Calculated results with some random noise added

monoclinic HfO2, Ca on Hf's site next to Si on Hf's site; approximate HSE06 (remark: the host may rearrange around Ca_Hf–Si_Hf(0); the host may rearrange around Ca_Hf(0)); charge-neutral pair binding energy 1.35 eV
alpha-Al2O3, C_O-Si_Al complex; approximate HSE06; E_B (neutral) 5.45 eV
β-Ga2O3, Cl substituting for O next to Mg substituting for Ga; approximate HSE06; binding energy (positive if they attract) (Fermi level at the host's own trapped hole's level) -0.2 eV
wurtzite GaN (P63mc), In at a site normally held by Ga paired with interstitial Be at nearest-neighbour distance; approximate HSE06; charge-neutral pair binding energy 0.05 eV